BaHgF<sub>4</sub> in Cmc2<sub>1</sub>; ML-r2SCAN and HSE06; electronic permittivity 2.54
Zn<sub>3</sub>Cu<sub>2</sub>O<sub>5</sub> in C2; ML-r2SCAN and HSE06; electronic permittivity 4.52
W (110) on a K-ended cubic perovskite-structured KMgF<sub>3</sub> (001) substrate; ML-r2SCAN+rVV10 (remark: this method failed a lab check); work of separation 0.28 J/m²
Sr<sub>5</sub>Sm<sub>8</sub>Mn<sub>4</sub>O<sub>21</sub> in I4/m; ML-r2SCAN+U; shear modulus 57 GPa
Ti2Fe2SiGe in P-62m; ML-r2SCAN+rVV10; estimated band gap 0.00 eV
molybdenum monocarbide (MoC) in P-6m2, C vacancy (V<sub>C</sub>) diffusion, path: the easiest; ML-r2SCAN on a learned potential's paths; migration barrier 3.31 eV
C<sub>16</sub>H<sub>18</sub>Cs<sub>2</sub>N<sub>4</sub>O<sub>12</sub>Ti<sub>2</sub> in P-1; ML-r2SCAN+rVV10; electron effective mass 8.8 electron masses
La<sub>2</sub>Hf<sub>2</sub>O<sub>7</sub> (110)/Si (100) heterojunction; ML-r2SCAN+rVV10 with HSE06 band edges; valence offset (film less substrate) -3.33 eV